ML-r²SCAN, quasi-harmonic to first order predicts that triclinic CaZrSi9GeO17 (#2) has a mean linear thermal expansion coefficient at room temperature from r2SCAN of 5.1 10⁻⁶/K. ML-r²SCAN, quasi-harmonic to first order gives cubic lithium gallium germanide (LiGaGe) (#216) a mean linear thermal expansion coefficient at room temperature from r2SCAN of 15.5 10⁻⁶/K. ML-r²SCAN, quasi-harmonic to first order predicts that tetragonal scandium platinum silicide (ScPtSi2) (#87) has a mean linear thermal expansion coefficient at room temperature from r2SCAN of 8.6 10⁻⁶/K. ML-r²SCAN, quasi-harmonic to first order predicts that V3Fe (Pm-3n) has a mean linear thermal expansion coefficient at room temperature from r2SCAN of 7.1 10⁻⁶/K. ML-r²SCAN, quasi-harmonic to first order gives Cs2HfW3O12 (C2) a mean linear thermal expansion coefficient at room temperature from r2SCAN of 8.0 10⁻⁶/K. ML-DFT-r2SCAN gives Hf6Fe9Co2Ge3 (Pmc21) a mean linear CTE at room temperature of 8.8 10⁻⁶/K. ML-r²SCAN, quasi-harmonic to first order gives monoclinic hafnium titanium nitride (HfTi5N4) (#12) a mean linear thermal expansion coefficient at room temperature from r2SCAN of 6.3 10⁻⁶/K. ML-r²SCAN, quasi-harmonic to first order gives triclinic SmMoO4Br (#2) a mean linear thermal expansion coefficient at room temperature from r2SCAN of 10.6 10⁻⁶/K. ML-r²SCAN, quasi-harmonic to first order gives rhombohedral Hf-Ta-Al compound Hf3TaAl8 (#160) a mean linear thermal expansion coefficient at room temperature from r2SCAN of 8.8 10⁻⁶/K. ML-DFT-r2SCAN predicts that orthorhombic lithium manganese beryllium boride (Li2Mn2BeB3) (#65) has a mean linear CTE at room temperature of 16.1 10⁻⁶/K. ML-r²SCAN, quasi-harmonic to first order gives fergusonite NdNbO4 a mean linear thermal expansion coefficient at room temperature from r2SCAN of 11.6 10⁻⁶/K. ML-DFT-r2SCAN gives Rb4Hf3NbS17 (P21) a mean linear CTE at room temperature of 20.3 10⁻⁶/K.